Ag3ScSiO5 (P2/c) | ML-r²SCAN | cohesive energy of the solid: 5.08 eV/atom
magnesium germanium nitride (I-42d) | ML-r²SCAN | cohesive energy of the solid: 4.45 eV/atom
CaSc7C16 (P6/mmm) | ML-r²SCAN | cohesive energy of the solid: 6.79 eV/atom
AlZrO2 (P4/mmm) | ML-r²SCAN | cohesive energy of the solid: 6.23 eV/atom